# ML estimates

When amorphous hafnium aluminum oxynitride (Hf0.77Al0.23O1.616N0.18) is calculated with ML-r2SCAN with HSE06's shift (remark: a learned potential made the glass; this method failed a lab check), the predicted Tauc gap is 4.49 eV.
When a-Pb0.42Sb0.34Al0.21S0.03 is calculated with ML-r2SCAN with HSE06's shift (remark: a learned potential made the glass; this method failed a lab check), the predicted Tauc gap is 0.78 eV.
We ran ML-r2SCAN with HSE06's shift on amorphous lanthanum tungsten oxynitride (La0.53W0.47O1.47N0.49) (remark: a learned potential made the glass; this method failed a lab check) and found that its predicted Tauc gap is 3.65 eV.
We ran ML-r2SCAN with HSE06's shift on a-Te0.45Ge0.36As0.17S0.02 (remark: a learned potential made the glass; this method failed a lab check) and found that its predicted Tauc gap is 0.50 eV.
We ran ML-r2SCAN with HSE06's shift on a-Sr0.58Si0.38Hf0.04O1.42 (remark: a learned potential made the glass; this method failed a lab check) and found that its predicted Tauc gap is 5.57 eV.
When amorphous Hf63Ti20Zr17 oxide is calculated with ML-r2SCAN with HSE06's shift (remark: a learned potential made the glass; this method failed a lab check), the predicted Tauc gap is 4.36 eV.
When a-Hf0.39Si0.35Te0.26Ox is calculated with ML-r2SCAN with HSE06's shift (remark: a learned potential made the glass; this method failed a lab check), the predicted Tauc gap is 4.33 eV.
We ran ML-r2SCAN with HSE06's shift on amorphous aluminum silicon tungsten oxynitride (Al0.6Si0.3W0.1O1.668N0.088) (remark: a learned potential made the glass; this method failed a lab check) and found that its predicted Tauc gap is 4.68 eV.